Calculated results with some random noise added

Within approximate HSE06, the ($\mathrm{C_{i}}$ + $\mathrm{As_{Si}}$) complex in silicon (Si) is found to have a trap level E$_{t}$ − E$_{v}$ (+1/0) of 0.09 eV.